Machine-learning estimates, not calculations

ML-r2SCAN+rVV10 predicts that a film of LuIr$_2$(110) on Ta$_2$N(10$\bar{1}$0) has a work of separation of 4.4 J/m². ML-r2SCAN+rVV10 predicts that a film of Na$_3$Sb(0001) on GeS(100) has a work of separation of 0.5 J/m². ML-r2SCAN+rVV10 predicts that a film of RhSi(110) on PtO$_2$(010) (remark: this method failed a lab check: work of separation) has a work of separation of 3.45 J/m². ML-r2SCAN+rVV10 predicts that a film of Ti$_3$AlC$_2$(0001) on CdP$_2$(100) (remark: this method failed a lab check: work of separation) has a work of separation of 2.48 J/m².